Predictions of a model fitted to DFT for materials that may not exist (not calculations):

We ran ML-r2SCAN+rVV10 on a (1̄11)-oriented NiZrLaI₂O₉ surface (space group #1) and found that its valence band maximum below the vacuum level is 5.57 eV.

When OsTi on amorphous ZrO2 is calculated with ML-r2SCAN meta-GGA (remark: a learned potential made the glass), the unrelaxed W_sep is 3.77 J/m2.

We ran ML-r2SCAN meta-GGA on ordered LaI₁.₅Cl₁.₅ (space group #187) and found that its predicted energy gap is 2.87 eV.

We ran ML-r2SCAN+rVV10 with HSE06 band edges on trigonal ZrTe₂ (0001) on a rhombohedral Ge₄As₂Te₇ (0001) substrate (remark: this method failed a lab check) and found that its Schottky barrier height for electrons is 0.38 eV.

When NaEu7Zn8Bi6Sb7 (space group C2/m) is calculated with ML-DFT (PBEsol), the intrinsic resistivity at 300 K is 86 uOhm cm.

When a VH₂/Si (111) stack is calculated with ML-r2SCAN meta-GGA, the interfacial energy σ is 0.96 J/m2.

We ran ML-r2SCAN+rVV10 on Cd and Cu on each other's sites in Hg2Cd2CuTe5 (space group I-4m2) (charge: 0) and found that its formation energy of a close antisite pair is -0.04 eV.

When B₀.₃₈₃C₀.₀₇₄N₀.₅₄₃:H glass (6 at.% H, mass density 2.928 g cm⁻³) is calculated with ML-r2SCAN+rVV10 (remark: a learned potential made the glass), the E_form is -0.83 eV atom⁻¹.

When hexagonal YB₂ (101̄0) on an orthorhombic Ca₂Sn (001) substrate is calculated with ML-r2SCAN+rVV10 with HSE06 band edges (remark: this method failed a lab check), the Schottky barrier height for electrons is 0.66 eV.

When Cu3Au(111) on NaF(110) (rock salt structure) is calculated with ML-r2SCAN+rVV10 with HSE06 band edges, the Schottky barrier height for electrons is 3.74 eV.

We ran ML-HSE06 hybrid DFT on Ge₄SeSO₂ (space group #5) and found that its predicted energy gap is 1.67 eV.

We ran ML-DFT (PBEsol) on a (106)-oriented Na₃K₂B₃ surface (space group #123) and found that its work function φ is 2.46 eV.